Estimates for ideal, clean interfaces

ML-r²SCAN+rVV10 run on orthorhombic YGe(111)/hexagonal Pd2Ge(10-10) interface finished: work of separation = 2.6 J/m²
ML-r²SCAN+rVV10 run on Fm-3m NaF(100) on R-3m KPrTe2(0001) finished: work of separation = 0.2 J/m²